Estimates, from a fitted model

# ML-estimated formation enthalpy [eV/atom]; ML-estimated room-temperature thermal conductivity [W m⁻¹ K⁻¹]; ML-estimated volume per atom [Å³ per atom]
TmBiO₃ = -2.56 1.5 14.8
K₃LaNiB₈O₁₆ = -2.64 2.9 12.2
Hf₆Pt₂.₀₉Sn₄.₉₁ = -0.71 7.4 21
TaF4 = -3.08 7.8 13.0
In₂Zn₂O₅ = -1.84 12 12.6
Rb₃GaS₃ = -1.35 0.9 31
Dy2Sb = -1.00 7.5 27
La₃Rh₄Ge₁₃ = -0.63 14 19.1